Estimates, from a fitted model

The ML-estimated elastic constant C33 characteristic of Tb2Al4FeSi2 is 160 GPa. The ML-estimated linear thermal expansion coefficient characteristic of CeCrO12W3 is 1.8 ppm/K. The ML-estimated second-order elastic constant C11 characteristic of PbMg0.54Nb0.46O3 is 186 GPa. The ML-estimated band gap characteristic of Al0.9Ga0.1N is 5.88 eV.